Machine-learning estimates, not calculations

compound; theory; remark; work of separation [J/m²]
Pt(100)/trigonal SiO2(01-11) interface; ML-predicted r2SCAN+rVV10; this method failed a lab check: work of separation; 1.38
Ni3P(101)/CaCO3(0001) interface; ML-predicted r2SCAN+rVV10; this method failed a lab check: work of separation; 0.75
NdZn(110)/TiAl3(112) interface; ML-predicted r2SCAN+rVV10; -; 2.42
Bi2MgO6(101)/TiO2(101) (P4_2/mnm) interface; ML-predicted r2SCAN+rVV10; -; 1.51
AlB2(10-11)/Na(100) interface; ML-predicted r2SCAN+rVV10; -; 1.19
FeNi(001)/YB4(001) interface; ML-predicted r2SCAN+rVV10; -; 4.46
Rh(110)/Au(111) interface; ML-predicted r2SCAN+rVV10; -; 3.1
TaSe3(10-1)/Cs2SnCl6(111) interface; ML-predicted r2SCAN+rVV10; this method failed a lab check: work of separation; 0.21
SrAl4O7(100)/SrF2(111) interface; ML-predicted r2SCAN+rVV10; -; 0.82
C2/m Ni3Sn4(001) on P63/mmc Hf(10-10); ML-predicted r2SCAN+rVV10; -; 3.19
Mg(10-11)/K2Te(110) interface; ML-predicted r2SCAN+rVV10; this method failed a lab check: work of separation; 0.53
Zn(0001)/YCu5(0001) interface; ML-predicted r2SCAN+rVV10; -; 2.77
Pd3Sn(100)/CaI2(0001) interface; ML-predicted r2SCAN+rVV10; this method failed a lab check: work of separation; 0.69
Ca3WO6(10-1)/AgLaOS(001) interface; ML-predicted r2SCAN+rVV10; -; 0.75
TiAl3(112)/ZrSi2(010) interface; ML-predicted r2SCAN+rVV10; -; 3.59
hexagonal NbN(10-10)/SiC(100) (F-43m) interface; ML-predicted r2SCAN+rVV10; this method failed a lab check: work of separation; 2.48
Fm-3m Au(110) on P-3m1 TiSe2(0001); ML-predicted r2SCAN+rVV10; -; 0.94
TbAs(100)/InAs(100) interface; ML-predicted r2SCAN+rVV10; this method failed a lab check: work of separation; 1.08
Cu(110)/GaP(111)B interface; ML-predicted r2SCAN+rVV10; this method failed a lab check: work of separation; 2.34
Fm-3m PaAs(100) on Pm-3m YZn(100); ML-predicted r2SCAN+rVV10; -; 1.99
HoTl(100)/YF3(111) interface; ML-predicted r2SCAN+rVV10; this method failed a lab check: work of separation; 1.29
Ag(111)/Lu(10-10) interface; ML-predicted r2SCAN+rVV10; -; 2.65
P63/mmc Re(0001) on P42/nmc ZrO2(101); ML-predicted r2SCAN+rVV10; this method failed a lab check: work of separation; 1.63
W5Si3(110)/Na3P(0001) interface; ML-predicted r2SCAN+rVV10; this method failed a lab check: work of separation; 1.22
Cu(001) on top of SrMoO4(001) (scheelite structure); ML-predicted r2SCAN+rVV10; this method failed a lab check: a work of adhesion's change between two substrates; 0.69
CoAl(110) on TiO2(101) (anatase structure); ML-predicted r2SCAN+rVV10; this method failed a lab check: a work of adhesion's change between two substrates; 1.11
P63/mmc VP(10-10) on Fd-3m YNi2(100); ML-predicted r2SCAN+rVV10; -; 3.28
I4/mcm Hf2Si(001) on P42/m PdS(001); ML-predicted r2SCAN+rVV10; this method failed a lab check: work of separation; 4.25
K(110)/YIr2(111) interface; ML-predicted r2SCAN+rVV10; -; 1.17
TaN(11-20) (P-62m)/Ca(100) interface; ML-predicted r2SCAN+rVV10; -; 2.65
I4/mcm W5Si3(110) on I-42d SiO2(110); ML-predicted r2SCAN+rVV10; this method failed a lab check: work of separation; 2.06
Ag2O(100)/TiO2(100) (P4_2/mnm) interface; ML-predicted r2SCAN+rVV10; -; 1.35